{"formula": "RhGaCu2O4", "sg": "P-3m1", "xc": "ML-r²SCAN+U", "electron effective mass [m₀]": 0.7}
{"formula": "a-SiO2/a-HfO2 (oxide layer: 75% Ta + 25% Y)", "xc": "ML-r2SCAN", "remark": "a learned potential made the glass; this method failed a lab check; the HfO2 is largely crystalline", "shift in threshold voltage [V]": -0.17}
{"formula": "SiO2-Y2O3-Sc2O3 glass (molar ratio 87:7.9:5.1)", "xc": "ML-r2SCAN", "remark": "a learned potential made the glass", "formation energy E_f [eV per atom]": -3.1}
{"formula": "TmN", "sg": "Fm-3m", "case": "at 300 K", "xc": "ML-r2SCAN", "isotopically pure lattice thermal conductivity [W/(m·K)]": 27}